{"formula": "PtCoO₂/Si(001) stack", "xc": "ML-r2SCAN with HSE06 band edges", "remark": "this method failed a lab check", "n-SBH [eV]": 0.4}
{"formula": "Ca₃Au/AlN(101̄0) stack", "xc": "ML-r2SCAN with HSE06 band edges", "remark": "this method failed a lab check", "n-SBH [eV]": 2.6}
{"formula": "TiSb₂/AlN(101̄0) stack", "xc": "ML-r2SCAN with HSE06 band edges", "remark": "this method failed a lab check", "n-SBH [eV]": 2.2}
{"formula": "InP₃/CdSe(0001) stack", "xc": "ML-r2SCAN with HSE06 band edges", "remark": "this method failed a lab check", "n-SBH [eV]": 0.0}
{"formula": "ScNi on GaP(001)", "xc": "ML-r2SCAN with HSE06 band edges", "remark": "this method failed a lab check", "n-SBH [eV]": 0.9}
{"formula": "NbAl₃/BAs(110) stack", "xc": "ML-r2SCAN with HSE06 band edges", "remark": "this method failed a lab check", "n-SBH [eV]": 1.4}
{"formula": "Yb3Si5 on diamond(110)", "xc": "ML-r2SCAN with HSE06 band edges", "remark": "this method failed a lab check", "n-SBH [eV]": 4.2}
{"formula": "ZrPd₃/ZnS(110) stack", "xc": "ML-r2SCAN with HSE06 band edges", "remark": "this method failed a lab check", "n-SBH [eV]": 1.3}
{"formula": "Zr₅Ge₃/AlN(0001̄) stack", "xc": "ML-r2SCAN with HSE06 band edges", "remark": "this method failed a lab check", "n-SBH [eV]": 2.6}
{"formula": "Na/6H-SiC(0001) stack", "xc": "ML-r2SCAN with HSE06 band edges", "remark": "this method failed a lab check", "n-SBH [eV]": 1.0}
{"formula": "YIr/InAlAs₂(110) stack", "xc": "ML-r2SCAN with HSE06 band edges", "remark": "this method failed a lab check", "n-SBH [eV]": 0.3}
{"formula": "WP₂/c-BN(001) stack", "xc": "ML-r2SCAN with HSE06 band edges", "remark": "this method failed a lab check", "n-SBH [eV]": 3.1}
{"formula": "VNi2 on AlN(0001)", "xc": "ML-r2SCAN with HSE06 band edges", "remark": "this method failed a lab check", "n-SBH [eV]": 2.9}
{"formula": "Zr5Te4 on GaAs(001)", "xc": "ML-r2SCAN with HSE06 band edges", "remark": "this method failed a lab check", "n-SBH [eV]": 0.6}
{"formula": "Zr₂Si/AlN(0001̄) stack", "xc": "ML-r2SCAN with HSE06 band edges", "remark": "this method failed a lab check", "n-SBH [eV]": 2.0}
{"formula": "Ti₃Ga/GaAs(001) stack", "xc": "ML-r2SCAN with HSE06 band edges", "remark": "this method failed a lab check", "n-SBH [eV]": 0.5}
{"formula": "Zr₃In/GaSb(110) stack", "xc": "ML-r2SCAN with HSE06 band edges", "remark": "this method failed a lab check", "n-SBH [eV]": 0.3}
{"formula": "ScB2 on InAlAs2(001)", "xc": "ML-r2SCAN with HSE06 band edges", "remark": "this method failed a lab check", "n-SBH [eV]": 0.4}
{"formula": "HfNi₂Ga/AlN(101̄0) stack", "xc": "ML-r2SCAN with HSE06 band edges", "remark": "this method failed a lab check", "n-SBH [eV]": 2.6}
{"formula": "ScIn₃/GaN(0001) stack", "xc": "ML-r2SCAN with HSE06 band edges", "remark": "this method failed a lab check", "n-SBH [eV]": 0.8}
{"formula": "Ni2B on AlP(001)", "xc": "ML-r2SCAN with HSE06 band edges", "remark": "this method failed a lab check", "n-SBH [eV]": 0.8}
{"formula": "TaNi₂Ga/3C-SiC(001) stack", "xc": "ML-r2SCAN with HSE06 band edges", "remark": "this method failed a lab check", "n-SBH [eV]": 0.6}
{"formula": "Ti₂Ga₃/F-terminated diamond(111) stack", "xc": "ML-r2SCAN with HSE06 band edges", "remark": "this method failed a lab check", "n-SBH [eV]": 0.5}
{"formula": "BePd/ZnO(0001) stack", "xc": "ML-r2SCAN with HSE06 band edges", "remark": "this method failed a lab check", "n-SBH [eV]": -0.7}